ML-r²SCAN predicts that Cr<sub>2</sub>Fe<sub>9</sub>Si<sub>3</sub>C<sub>2</sub> [P4mm] has a volume-normalised absorption cross-section of a small spherical particle in water over 700–1350 nm of 4.00 μm²/μm³.
ML-r²SCAN+rVV10 predicts that YInTe<sub>2</sub> [R-3m] has a volume-normalised absorption cross-section of a small spherical particle in water over 700–1350 nm of 0.541 μm²/μm³.
ML-r²SCAN predicts that Sc5V5Ru4W10 [P4/mmm] has a volume-normalised absorption cross-section of a small spherical particle in water over 700–1350 nm of 3.72 μm²/μm³.
ML-r²SCAN predicts that GdCu<sub>2</sub>Bi<sub>2</sub> [I4/mmm] has a volume-normalised absorption cross-section of a small spherical particle in water over 700–1350 nm of 4.30 μm²/μm³.
ML-r²SCAN predicts that Sc<sub>2</sub>Pd<sub>4</sub>GeSn [Amm2] has a volume-normalised absorption cross-section of a small spherical particle in water over 700–1350 nm of 5.86 μm²/μm³.
ML-r²SCAN gives ZnTiCu<sub>4</sub>Al<sub>2</sub> [P4/mmm] a volume-normalised absorption cross-section of a small spherical particle in water over 700–1350 nm of 5.28 μm²/μm³.
ML-r²SCAN gives LaSrNi2Si4 [Pmm2] a volume-normalised absorption cross-section of a small spherical particle in water over 700–1350 nm of 8.11 μm²/μm³.
ML-r²SCAN predicts that Y2Pd3IrGa4 [P-4m2] has a volume-normalised absorption cross-section of a small spherical particle in water over 700–1350 nm of 5.25 μm²/μm³.
ML-r²SCAN gives La<sub>2</sub>Pd<sub>6</sub>In [P-3m1] a volume-normalised absorption cross-section of a small spherical particle in water over 700–1350 nm of 5.93 μm²/μm³.
ML-r²SCAN predicts that BaIrCuCr5 [Imm2] has a volume-normalised absorption cross-section of a small spherical particle in water over 700–1350 nm of 4.60 μm²/μm³.
ML-r²SCAN gives Ru2Ga4C5 [R-3m] a volume-normalised absorption cross-section of a small spherical particle in water over 700–1350 nm of 5.94 μm²/μm³.
ML-r²SCAN gives Ni<sub>3</sub>Pt<sub>2</sub>Sn<sub>2</sub> [C2/m] a volume-normalised absorption cross-section of a small spherical particle in water over 700–1350 nm of 5.43 μm²/μm³.